Machine-learning estimates for possibly hypothetical materials (not calculations).

compound  space group  method  surface energy γ [J/m²]
(100) Ca3Fe2Si4O14 surface  #15  ML-r2SCAN+U  1.0